These calculated values have been blurred a little, so none is exact

approximate HSE06 gives an empty Al lattice site in the first coordination shell of Hf occupying one Al site in wurtzite AlN (remark: v_Al can rearrange into a lower defect) a binding energy (positive if they attract) (Fermi level at the conduction band's bottom) of 1.15 eV.